sodium metaborate (NaBO$_2$) (R$\bar{3}$m, No. 166) was studied in ML-HSE06, where its predicted band gap equals 5.97 eV.
amorphous Ge28Sc26Ti25Mo21 oxide was studied in ML-r²SCAN+rVV10 (remark: a learned potential made the glass), where its formation energy equals -2.72 eV/atom.
AgCuHgSiTe$_4$ (Cc, No. 9) was studied in ML-r2SCAN, where its energy of formation equals -0.13 eV/atom.
Within ML-r²SCAN+rVV10, amorphous Ge$_{18}$Si$_{21}$Te$_{18}$Se$_{43}$ (remark: a learned potential made the glass) is found to have a density of 4.04 g/cm³.